HoGaBr6 [C2/c] was studied in ML-r²SCAN+SOC, where its SOC-induced valence-band spin splitting equals 0.00 meV.